Calculated results with some random noise added

* sapphire (Al2O3), Mg_Al–Ga_Al: approximate HSE06 hybrid DFT charge-state transition level (0/+) referenced to the VBM 0.5 eV
* ordered Hf0.5Zr0.5O2 (Pc, monoclinic), La_Hf–Al_Hf, chemically ordered alloy: approximate HSE06 hybrid DFT (remark: the host may rearrange around Al_Hf–La_Hf(+2); the host may rearrange around Al_Hf–La_Hf(+1)) charge-state transition level (+/2+) referenced to the VBM -0.01 eV
* wurtzite AlN (P63mc), Ga on Al's site next to interstitial H: approximate HSE06 hybrid DFT charge-state transition level (−/+) referenced to the VBM 3.01 eV
* diamond-cubic Ge (Fd-3m, cubic), S_Ge–As_Ge: approximate HSE06 hybrid DFT (remark: at or just beyond a band edge in HSE06) charge-state transition level (−/+) referenced to the VBM 0.71 eV